A fitted model's guesses for materials that may not exist.

Rb7Nb2BrCl8O4 (space group Pm, #6) | ML-r2SCAN+rVV10 shifted to the HSE06 gap | direct optical absorption coefficient α at λ = 589 nm 0.0 per μm
K2Co2PbO6 (space group C2/m, #12) | ML-r2SCAN+U shifted to the HSE06 gap | direct optical absorption coefficient α at λ = 589 nm 0.0 per μm
CsAgTeO6 (space group P312, #149) | ML-r2SCAN shifted to the HSE06 gap | direct optical absorption coefficient α at λ = 589 nm 0.0 per μm
Cs2ReOBr5 (space group I4mm) | ML-r2SCAN+rVV10 shifted to the HSE06 gap | direct optical absorption coefficient α at λ = 589 nm 0.1 per μm
C25H24CuN8O3P (space group P1, #1) | ML-r2SCAN+rVV10 shifted to the HSE06 gap | direct optical absorption coefficient α at λ = 589 nm 0.0 per μm
CoOs2F12 (space group P-1, #2) | ML-r2SCAN+U shifted to the HSE06 gap | direct optical absorption coefficient α at λ = 589 nm 0.0 per μm
CsBaScF6 (space group Imma, #74) | ML-r2SCAN shifted to the HSE06 gap | direct optical absorption coefficient α at λ = 589 nm 0.0 per μm
Na6TeMoH2O8 (space group P2_1, #4) | ML-r2SCAN+rVV10 shifted to the HSE06 gap | direct optical absorption coefficient α at λ = 589 nm 0.0 per μm
Rb2Eu(CO3)2 (space group R-3m, #166) | ML-r2SCAN shifted to the HSE06 gap | direct optical absorption coefficient α at λ = 589 nm 0.0 per μm
C6H10N2Na2O10S2Zn (space group P2_1/c, #14) | ML-r2SCAN+rVV10 shifted to the HSE06 gap | direct optical absorption coefficient α at λ = 589 nm 0.0 per μm
CsZnOF3 (space group Pbam, #55) | ML-r2SCAN+U shifted to the HSE06 gap | direct optical absorption coefficient α at λ = 589 nm 0.0 per μm
P2(SeO4)3 (space group C2/c, #15) | ML-r2SCAN+U shifted to the HSE06 gap | direct optical absorption coefficient α at λ = 589 nm 0.0 per μm
Ni2FeO2(GdO3) (space group Pbam) | ML-r2SCAN+U shifted to the HSE06 gap | direct optical absorption coefficient α at λ = 589 nm 0.0 per μm
KLi2NiSe2 (space group I4/mmm, #139) | ML-r2SCAN+rVV10 shifted to the HSE06 gap | direct optical absorption coefficient α at λ = 589 nm 0.8 per μm
LaHfSbO5 (space group Pca2_1, #29) | ML-r2SCAN+rVV10 shifted to the HSE06 gap | direct optical absorption coefficient α at λ = 589 nm 0.0 per μm
GaCuNpSe3 (space group Cmcm, #63) | ML-r2SCAN shifted to the HSE06 gap | direct optical absorption coefficient α at λ = 589 nm 15.1 per μm